Machine-learning estimates, not calculations

{"compound": "I-4 Zr3Te(101) on P42/mnm GeO2(110)", "method": "surrogate r2SCAN+rVV10", "remark": "this method failed a lab check: work of separation", "separation work [J/m^2]": 2.2}
{"compound": "TiAl (101) deposited on NbB (010)", "method": "surrogate r2SCAN+rVV10", "remark": "this method has passed no lab check, and failed one on pairs that react", "ideal work of separation (W_sep) [J/m^2]": 4}
{"compound": "MgBr2 (0001) covered by Ag2O (100)", "method": "surrogate r2SCAN+rVV10", "separation work [J/m^2]": 0.4}
{"compound": "Y2C (0001) covered by Ru7B3 (10-10)", "method": "surrogate r2SCAN+rVV10", "separation work [J/m^2]": 3.6}